formula, space group, system, method, result
TlScS2, R-3m, -, ML-HSE06, clamped-ion polarisability 15.3 Å³ per formula unit
γ-barium metaphosphate, -, (010)-oriented surface, ML-r2SCAN, filled surface-state position with respect to the VB maximum 0.95 eV